Estimates, from a fitted model

Columns: ML-estimated bulk modulus B [gigapascals]; ML-estimated thermal conductivity κ [W/(m K)]; ML-estimated modulus of rigidity [GPa]; ML-estimated enthalpy of formation [eV per atom]
FeRhGe: 172, 5.8, 59, -0.36
TiAg₂: 114, 40.3, 40, -0.03
NdV₇Co₆O₂₅: 96, 2.45, 42, -2.2
K₂SrV₂O₇: 37.2, 1.73, 18, -2.6
Ca₂Ag₄Au₃: 82, 61, 24, -0.37
LaPt3O: 171, 22.7, 61, -1.4
AlTe₂HO₆: 46.7, 1.82, 32, -1.7
Ba₂Fe₄MoP₆: 94, 3.51, 62, -0.77
Ge1.1Pt2.9: 222, 2.10, 55, -0.39
CaIr₂Ga₂: 131, 22.8, 40, -0.61
Li₅Sc₂F₁₁: 55, 3.67, 34, -3.7
AuO2: 77, 18.8, 37, 0.06
tellurium tetrabromide: 10.4, 0.54, 5.6, -0.39
CaAuSb₂: 55, 11.8, 20, -0.58
FeBi3: 51, 4.86, 19, 0.10
SrZnAsF: 62, 2.32, 34, -2.0
FePtN: 239, 27.5, 90, -0.06
Ni₄Sb₁₀.₆₈Sn₁.₃₂: 87, 20.0, 40, -0.19
Sm₂Se₄O₁₁: 45.0, 1.48, 23, -1.9
YCd2O4: 135, 3.18, 45, -2.2
Sn₀.₉Si₀.₁S₂: 26.9, 2.28, 18, -0.53
SrYbTi₄N₇: 183, 4.94, 120, -1.7
YbCd₂As₂: 59, 2.58, 31, -0.66
potassium magnesium chloride: 29.3, 1.75, 16, -2.3